Dy2O2Te in I4/mmm, fluorine-for-oxygen substitution (F_O)
functional: ML-r2SCAN with HSE06 band edges
remark: further charges may be stable; 4f levels left out
charge-state transition level (0/-) referenced to the VBM: 2.10 eV

Re in P63/mmc, dilute Ge solute
functional: ML-r2SCAN meta-GGA
enthalpy of dissolution of the solute from its elemental form: 0.62 eV

amorphous As76Al24 oxynitride with 30% N
functional: ML-HSE06 hybrid DFT
remark: a learned potential made the glass
predicted E_gap (incl. tail states): 3.50 eV

PdZn/6H-SiC(0001) metal-semiconductor junction
functional: ML-r2SCAN with HSE06 band edges
remark: this method failed a lab check
n-type barrier height: 1.43 eV

Bi5SbTe4 in I4/mmm, (001) surface
functional: ML-r2SCAN+rVV10
WF: 4.37 eV

rubidium thallium indium oxide (Rb2TlInO4) in P2_1/c
functional: ML-HSE06 hybrid DFT
ε∞: 3.71

1L WSe2/Mo(111)
functional: ML-r2SCAN+rVV10
unrelaxed work of separation W_sep: 1.30 J m-2

RuSeF4 in P2_1/c
functional: ML-r2SCAN+rVV10
valence-band hole effective mass: 8.0 m₀

Al0.0625Ga0.9375As0.1875Sb0.8125/AlGaSb (Al content 62.5%) heterojunction, pseudomorphic on In0.875Al0.125As(001)
functional: ML-HSE06 with spin–orbit coupling
remark: this method failed a lab check
conduction-band edge of the second layer above that of the first layer: 0.47 eV

barium manganese arsenide (BaMn2As2) in I4/mmm, arsenic vacancy defect (Vac_As), in the growth that favours it most
functional: ML-r2SCAN with HSE06 band edges
remark: further charges may be stable
E_form (EF at midgap): 1.40 eV

Hf2S(0001) (P6_3/mmc) contact to Ge(100) (Fd-3m)
functional: ML-r2SCAN+rVV10 with HSE06 band edges
remark: this method failed a lab check
n-type barrier height: 0.60 eV

P63/mmc CuAlO2(11-20) on P4/nmm PrOBr(001)
functional: ML-r2SCAN+rVV10 with HSE06 band edges
remark: 4f levels left out
valence-band edge of the film above that of the substrate: 2.52 eV

Sr3SiO5 in P4/ncc, lithium-for-strontium substitution (Li_Sr)
functional: ML-DD-RSH-CAM
remark: further charges may be stable
charge-state transition level (0/-) referenced to the VBM: 2.24 eV

BaSn in contact with HfO2, with 2 interfacial O atoms per nm²
functional: ML-r2SCAN meta-GGA
remark: a learned potential made the glass; this method failed a lab check
effective work function of the metal on the dielectric: 3.52 eV

calcium thulium iridium germanide (Ca2TmIr6Ge6) in Fmmm, (133) face
functional: an ML model of the study of adsorption in HSE06+D4 (starting from r2SCAN's structures)
H adsorption energy (HSE06+D4): -1.02 eV

Sr3NI3 in C2/m
functional: ML-r2SCAN+rVV10
bulk modulus B: 26.0 GPa

1L MoSi2N4/NbS2
functional: ML-r2SCAN+rVV10
unrelaxed work of separation W_sep: 0.32 J m-2

Hf-Co compound HfCo2 in Cmcm
functional: ML-r2SCAN meta-GGA
bulk modulus B: 164 GPa

amorphous MgSiTaHfOx (Mg:Si:Ta:Hf = 34:28:20:18)
functional: ML-r2SCAN+rVV10
remark: a learned potential made the glass
ΔEf: -3.13 eV per atom

Ba3BiB3O9 in R-3, (21-34) face, from the bulk band edges
functional: ML-HSE06 hybrid DFT
ionization potential: 5.49 eV

GaCd4Pr3Na4Te3S9 in P4/nmm
functional: ML-HSE06 hybrid DFT
remark: 4f levels left out
predicted energy gap: 1.81 eV

Ba2LaFe6 in P6/mmm
functional: ML-r2SCAN meta-GGA
bulk modulus B: 48.2 GPa

Rh(111)/rock salt-type BaO(001)
functional: ML-r2SCAN+rVV10 with HSE06 band edges
n-type barrier height: 1.74 eV

yttrium molybdenum nitride (YMo4N5) in Pmma
functional: ML-r2SCAN meta-GGA
modulus of elasticity in shear: 175 GPa

TiAl(101)/cubic perovskite-type KMgF3(110)
functional: ML-r2SCAN+rVV10
remark: this method failed a lab check
ideal work of separation: 0.80 J m-2

AgTaO3/SrGeO3 heterojunction, pseudomorphic on KTa0.5Nb0.5O3(001)
functional: an ML model of a dielectric-dependent hybrid with spin–orbit coupling
remark: this method failed a lab check
conduction-band edge of the second layer above that of the first layer: -1.54 eV

Rh host with Zr solute at T = 500 K
functional: ML-r2SCAN meta-GGA
ΔG_seg (bulk → GB): -0.58 eV

barium molybdenum oxide (BaMo3O10) in P2_1/c, tungsten-for-molybdenum substitution (W_Mo)
functional: ML-HSE06 hybrid DFT
remark: further charges may be stable
charge-state transition level (0/-) referenced to the VBM: 3.66 eV

crystalline W3ZnN4 on amorphous ZrO2
functional: ML-r2SCAN meta-GGA
remark: a learned potential made the glass
unrelaxed work of separation: 1.88 J m-2

Y3Mn3Ni4B6Rh2 in R3m, neutral yttrium vacancy defect (Vac_Y), Y-rich
functional: ML-r2SCAN meta-GGA
formation energy: 3.44 eV

amorphous Bi–Ga–S (33 at.% Bi, 20 at.% Ga and 47 at.% S)
functional: ML-r2SCAN with HSE06's shift
remark: a learned potential made the glass; this method failed a lab check
predicted Tauc bandgap Eg: 1.11 eV

amorphous Si58Ta34Sc8 oxide
functional: ML-HSE06 hybrid DFT
remark: a learned potential made the glass
predicted E_gap (incl. tail states): 5.13 eV